# Predictions of a model fitted to DFT for real and hypothetical materials (not calculations)

With ML-r2SCAN+rVV10, we obtain for triclinic La4SbTeS2 in P-1 a calculated density of 6.0 g cm⁻³.